Estimated by a model fitted to DFT

CuAu-I ordered In₀.₅Ga₀.₅As (P4̄m2), Mo-Cu pair (Mo_Ga–Cu_Ga), compositionally ordered alloy by ML-HSE06 -> binding energy (positive if they attract) (Cu_Ga(-2) + Mo_Ga(+1) → Cu_Ga–Mo_Ga(-1)) 0.52 eV
Si (Fd3̄m), Bᵢ diffusion, diamond-cubic, charge state 0 by surrogate r²SCAN -> migration barrier 0.73 eV
h-BN (P6₃/mmc), Mg-Ga pair (Mg_B–Ga_N) by ML-predicted HSE06 -> binding energy (positive if they attract) (Ga_N(+2) + Mg_B(+1) → Ga_N–Mg_B(+3)) 4.5 eV
alpha-quartz SiO2 (P3221), Te on O's site next to interstitial O by ML-predicted HSE06 -> binding energy (positive if they attract) (Fermi level at mid-gap) 2.91 eV
monoclinic ZrO₂, Ti-Ta pair (Ti_Zr–Ta_Zr) by surrogate HSE06 (remark: shallow levels aren't counted) -> transition level below conduction band (+1/0) 1.7 eV
wurtzite AlN, Se-I pair (Se_N–I_N) by surrogate HSE06 -> binding energy (positive if they attract) (I_N(+2) + Se_N(+1) → I_N–Se_N(+3)) -0.8 eV
monoclinic HfO₂, S-Li pair (S_O–Li_Hf) by ML-estimated HSE06 (remark: shallow levels aren't counted) -> transition level above valence band (+1/-1) 2.61 eV
zinc blende SiC, Na-Be pair (Naᵢ–Be_C) by surrogate HSE06 -> binding energy (positive if they attract) (Fermi level at the conduction band's bottom) 1.63 eV
S1 Zn1 (F4̄3m), W–vacancy pair moving on the Zn sublattice, zinc-blende, charge state -2 by estimated HSE06 -> migration barrier 1.83 eV
Al1 La1 O3 (R3̄c), Coᵢ diffusion, rhombohedral, charge state +1 by ML-r²SCAN -> migration barrier 1.25 eV
Cd1 Te1 (F4̄3m), Wᵢ diffusion, zinc-blende, charge state +4 by estimated HSE06 -> migration barrier 1.31 eV
MgO (Fm-3m), Hf on Mg's site next to In on Mg's site by ML-predicted HSE06 -> binding energy (positive if they attract) (Hf_Mg(0) + In_Mg(0) + e⁻ → Hf_Mg–In_Mg(-1)) 0.69 eV